These calculated values have been blurred a little, so none is exact.

Q: What is the approximate PBE0 transition level above valence band (0/-1) for an O vacancy paired with N incorporated on the O sublattice in A-type La$_2$O$_3$ (remark: a level of N_O–v_O may be missing)? A: 4.97 eV.
For the N–vacancy pair in diamond-cubic Ge, the transition level above valence band (0/-1) expected from approximate DFT-r2SCAN is -0.18 eV.
Approximate PBE0 puts the transition level above valence band (+3/+1) for a Ga vacancy paired with N incorporated on the O sublattice in beta-Ga$_2$O$_3$ (C2/m) (remark: N_O–v_Ga(+1) can rearrange into a lower defect; N_O–v_Ga can rearrange into a lower defect) at about 2.45 eV.
Applied to F on O's site next to N on O's site in alpha-quartz GeO2 (P3121) (remark: F_O–N_O(+1) has rearranged away from the named sites; F_O–N_O(0) has rearranged away from the named sites), approximate DFT-HSE06 gives the transition level above valence band (+1/0) as about 1.37 eV.
If you need the transition level above valence band (+1/-1) for interstitial H paired with Ca incorporated on the Zr sublattice in monoclinic ZrO$_2$ (P2$_1$/c) (remark: the host may rearrange around Ca_Zr–H_i(+1)), approximate DFT-HSE06 gives 1.1 eV.
With approximate PBE0, the transition level above valence band (+2/+1) for B on Si's site next to Ti on Hf's site in HfSiO4 (I41/amd) (remark: the host may rearrange around B_Si–Ti_Hf(+1); the host may rearrange around B_Si–Ti_Hf(+2)) is about 0.70 eV.
With exchange and correlation described by approximate PBE0, the transition level above valence band (-1/-3) for Sr incorporated on the Hf sublattice paired with Lu incorporated on the Hf sublattice in baddeleyite-type HfO$_2$ (remark: the host may rearrange around Lu_Hf–Sr_Hf(-1)) is about 2.42 eV.
Evaluating the transition level above valence band (+2/0) for Ge on La's site next to Hf on La's site in hexagonal La2O3 (P-3m1) (remark: the host may rearrange around Ge_La–Hf_La(0)) with approximate PBE0 gives about 3.52 eV.
The transition level above valence band (+1/-1) obtained with approximate DFT-r2SCAN for substitutional Si paired with substitutional As in cubic diamond (C) is about 3.7 eV.
